# Approximate values from a learned model

With ML-r2SCAN with HSE06's shift, we obtain for non-crystalline Ti-Y-O (cation ratio Ti:Y = 92:8) (remark: a learned potential made the glass; this method failed a lab check) an estimated Tauc gap energy E_T of 4.04 eV.
With an ML model of the study of adsorption in HSE06 (starting from r2SCAN's structures), we obtain for a (0001)-oriented surface of ordered Ba0.5Sr0.5O in R-3m a CO adsorption energy (HSE06) of -0.97 eV.
Calculations on a-Mo-Zr-B (40 at.% Zr and 15 at.% B, balance Mo) with ML-r2SCAN meta-GGA (remark: a learned potential made the glass) yield a mass density ρ_m of 7.77 g/cc.
With ML-r2SCAN with HSE06 band edges, we obtain for a GdB2/c-BN(110) stack (remark: this method failed a lab check; 4f levels left out) a φ_Bn of 2.41 eV.
With ML-r2SCAN+rVV10, we obtain for an Ag(111) coating on PdSi(011) (MnP structure) (remark: this method failed a lab check) a work of separation of 2.15 J/m².
With an ML model of a dielectric-dependent hybrid with spin–orbit coupling, we obtain for the SrTiO3/Pb0.5Ba0.5HfO3 heterojunction grown on LSAT(001) (remark: this method failed a lab check) a valence band offset (SrTiO3 relative to Ba0.5Pb0.5HfO3) of -0.48 eV.
Calculations on Na16CoGa15Se24S8 in P1 with ML-r2SCAN meta-GGA yield an estimated band gap of 0.77 eV.
With ML-r2SCAN+rVV10, we obtain for C10H5ClF2N2OS in P-1 an electron effective mass m* of 6.1 m₀.
With ML-r2SCAN with HSE06 band edges, we obtain for C on the Sb site (C_Sb) in TbPtSb in F-43m (remark: further charges may be stable; 4f levels left out) an acceptor ionization energy (-1/0) of 0.01 eV.
Calculations on a (100)-oriented surface of Dy2Rh2Sn in P4/mbm with ML-r2SCAN meta-GGA yield a specific surface energy of 1.32 J/m².
Calculations on a (011)-oriented surface of Pb2In2S5 in Cmcm with ML-r2SCAN meta-GGA yield a specific surface energy of 0.30 J/m².
With ML-r2SCAN+rVV10, we obtain for non-crystalline lanthanum titanium hafnium silicon oxide (La0.48Ti0.27Hf0.13Si0.12O1.76) (remark: a learned potential made the glass) a formation energy per atom of -3.60 eV per atom.